Estimated by a model fitted to DFT

1. Mg (0001) (P63/mmc) deposited on Nb (111) (Im-3m): ML-predicted r2SCAN+rVV10 ideal work of separation (W_sep) 2.4 J/m²
2. Hf3Te2 (001) (I4/mmm) deposited on TiO (201) (C2/m): ML-predicted r2SCAN+rVV10 ideal work of separation (W_sep) 0.7 J/m²